Neural-network predictions for materials that may not exist:

Y3HfAl3In7Ni16 (R3m) by ML-DFT (r2SCAN) -> DOS spin polarization at EF -2 %
La2Au4Ga3Cr (P-4m2), neutral Cr monovacancy, chromium chemical potential at its upper limit by ML-DFT (r2SCAN) -> unrelaxed E_form 1.00 eV
ScGaAs2 (I-42d), interstitial H, in the growth that favours it most by ML-r2SCAN+rVV10 with HSE06 band edges (remark: further charges may be stable) -> ΔEf(q = +1) with the Fermi energy at the VBM 0.80 eV
Ag6HgAl6O13 (R-3) by ML-DFT (r2SCAN) -> volumetric mass density 6.82 g/cm^3
Hf3Si2P10O35 (P21) by ML-hybrid DFT (HSE06) -> birefringence 0.015
Ti2RuPt (Cmcm) by ML-DFT (r2SCAN) -> estimated band-gap energy (incl. SOC) 0.00 eV
LaTeO3(CO3) (Cmce) by ML-r2SCAN+rVV10 -> 12 component of the elastic stiffness tensor in Voigt notation 38 GPa
Ca2YPt9 (R-3m) by ML-DFT (r2SCAN) -> atomization energy per atom 5.82 eV atom⁻¹
CaPb3S4 (Pm) by ML-r2SCAN+rVV10 -> mdh* 0.47 m₀
Fm-3m NaF(100) on P63/mmc ScAl3C3(10-10) by ML-r2SCAN+rVV10 -> shortest film–substrate distance 1.92 Å
AuZnGa5 (C2/c) by ML-DFT (r2SCAN) -> smallest intraband plasma frequency 5.44 eV
ScAl2Zn4In2Sn5Bi10 (Pm) by ML-DFT (r2SCAN) -> SOC-corrected formation energy -0.02 eV atom⁻¹
SrAg3Co4O12 (Im-3) by ML-r2SCAN+U -> vl 6.81 km/s
Cd(HF2)2 (Fddd) by ML-r2SCAN shifted to the HSE06 gap -> long-wavelength refractive index 1.456
CrGeS2F (P4/mmm) by ML-DFT (r2SCAN) -> optical absorption per unit volume of a small spherical particle in water between 700 and 1350 nm 9.1 μm²/μm³
Sc9Cr2Co2Si4Ge4 (Cm) by ML-DFT (r2SCAN) -> volumetric mass density 4.65 g/cm^3
Sc4AuAsSn (Cmcm) by ML-DFT (r2SCAN) -> ε2 at 1.5 eV excluding the intraband (Drude) term 20.3
Sc3Cu2In (P4/mmm) by ML-DFT (r2SCAN) -> ε2 at 0.75 eV excluding the intraband (Drude) term 22.7
NaZn2GaSe4 (I-42m) by ML-DFT (r2SCAN) -> hole effective mass along c 0.65 m₀
Ba2Pt4FeZn3 (P-4m2) by ML-DFT (r2SCAN) -> E_coh with spin-orbit coupling 3.94 eV atom⁻¹
RhPb2 on 3C-SiC(001) by ML-r2SCAN with HSE06 band edges (remark: this method failed a lab check) -> Schottky barrier Φp 1.55 eV
P10H6N2S2 (C2/c) by ML-r2SCAN+rVV10 shifted to the HSE06 gap -> 589 nm birefringence 0.33
Ba7GeN6 (Pbcn) by ML-DFT (r2SCAN) -> estimated logarithmic volume derivative of the minimum direct bandgap -2.60 eV
Sm2TeO5 (Pnma) by ML-DFT (r2SCAN) -> binding energy of the hole polaron 232 meV